Properties predicted by machine learning

ML-r²SCAN+rVV10 predicts that Sr-terminated SrZrO<sub>3</sub>(101) with a Bi(0001) overlayer (remark: this method failed a lab check) has an ideal work of separation (W<sub>sep</sub>) of 0.37 J m-2.
ML-r²SCAN+rVV10 gives Os(0001) on SrF2(110) (fluorite structure) (remark: this method failed a lab check) an ideal work of separation (W<sub>sep</sub>) of 0.51 J m-2.
ML-r²SCAN+rVV10 predicts that Rh(001) on IrO2(110) (rutile structure) (remark: this method failed a lab check) has an ideal work of separation (W<sub>sep</sub>) of 2.88 J m-2.
ML-r²SCAN+rVV10 gives V-terminated V<sub>3</sub>Si(111) with a Na(110) overlayer (remark: this method failed a lab check) an ideal work of separation (W<sub>sep</sub>) of 1.28 J m-2.
ML-r²SCAN+rVV10 gives ReB<sub>2</sub>(11−20) with a Tl(0001) overlayer (remark: this method failed a lab check) an ideal work of separation (W<sub>sep</sub>) of 1.99 J m-2.
ML-r²SCAN+rVV10 gives AgMg(110) on Ta-ended TaN(10−11) (tungsten carbide structure) (remark: this method failed a lab check) an ideal work of separation (W<sub>sep</sub>) of 2.68 J m-2.
ML-r²SCAN+rVV10 gives AlF<sub>3</sub>(11−20) with a Li(110) overlayer (remark: this method failed a lab check) an ideal work of separation (W<sub>sep</sub>) of 0.85 J m-2.
ML-r²SCAN+rVV10 gives Al<sub>2</sub>SiO<sub>5</sub>(101) with a Sn(100) overlayer (remark: this method failed a lab check) an ideal work of separation (W<sub>sep</sub>) of 0.43 J m-2.
ML-r²SCAN+rVV10 gives corundum-structured Al<sub>2</sub>O<sub>3</sub>(0001) with an Al<sub>3</sub>Sc(111) overlayer (remark: this method failed a lab check) an ideal work of separation (W<sub>sep</sub>) of 1.14 J m-2.
ML-r²SCAN+rVV10 gives Os(0001) on Sr2TiO4(001) (K2NiF4 structure) (remark: this method failed a lab check) an ideal work of separation (W<sub>sep</sub>) of 1.00 J m-2.
ML-r²SCAN+rVV10 predicts that layered boron nitride-structured BN(0001) with a Pt(111) overlayer (remark: this method failed a lab check) has an ideal work of separation (W<sub>sep</sub>) of 0.56 J m-2.
ML-r²SCAN+rVV10 gives LaAlO<sub>3</sub>(10−14) with a Ga(010) overlayer (remark: this method failed a lab check) an ideal work of separation (W<sub>sep</sub>) of 1.03 J m-2.
ML-r²SCAN+rVV10 gives Sr-terminated SrZrO<sub>3</sub>(101) with a Cu(001) overlayer (remark: this method failed a lab check) an ideal work of separation (W<sub>sep</sub>) of 1.07 J m-2.
ML-r²SCAN+rVV10 predicts that CoSi<sub>2</sub>(110) with an Os(0001) overlayer (remark: this method failed a lab check) has an ideal work of separation (W<sub>sep</sub>) of 4.78 J m-2.
ML-r²SCAN+rVV10 gives Ir(111) on Mo-ended Mo3Si(110) (A15 structure) (remark: this method failed a lab check) an ideal work of separation (W<sub>sep</sub>) of 5.31 J m-2.
ML-r²SCAN+rVV10 predicts that Mo(110) on V-ended V3Si(001) (A15 structure) (remark: this method failed a lab check) has an ideal work of separation (W<sub>sep</sub>) of 4.80 J m-2.
ML-r²SCAN+rVV10 predicts that Sr(111) on B-ended MgB2(10−14) (aluminium diboride structure) (remark: this method failed a lab check) has an ideal work of separation (W<sub>sep</sub>) of 1.74 J m-2.
ML-r²SCAN+rVV10 gives Hf-terminated SrHfO<sub>3</sub>(010) with a Hf(0001) overlayer (remark: this method failed a lab check) an ideal work of separation (W<sub>sep</sub>) of 1.96 J m-2.
ML-r²SCAN+rVV10 predicts that NiAl(110) on Re-ended ReB2(0001) (rhenium diboride structure) (remark: this method failed a lab check) has an ideal work of separation (W<sub>sep</sub>) of 4.26 J m-2.
ML-r²SCAN+rVV10 gives LiAlO<sub>2</sub>(100) with a Rh(111) overlayer (remark: this method failed a lab check) an ideal work of separation (W<sub>sep</sub>) of 0.72 J m-2.
ML-r²SCAN+rVV10 gives TiAl(101) on Ga2O3(01−12) (corundum structure) (remark: this method failed a lab check) an ideal work of separation (W<sub>sep</sub>) of 2.50 J m-2.
ML-r²SCAN+rVV10 predicts that MoO<sub>2</sub>(100) with a Ta(110) overlayer (remark: this method failed a lab check) has an ideal work of separation (W<sub>sep</sub>) of 3.28 J m-2.
ML-r²SCAN+rVV10 gives α-cristobalite-structured SiO<sub>2</sub>(111) with a Cu(111) overlayer (remark: this method failed a lab check) an ideal work of separation (W<sub>sep</sub>) of 0.64 J m-2.
ML-r²SCAN+rVV10 predicts that polar orthorhombic hafnia-structured ZrO<sub>2</sub>(100) with a Cu<sub>3</sub>Au(111) overlayer (remark: this method failed a lab check) has an ideal work of separation (W<sub>sep</sub>) of 0.88 J m-2.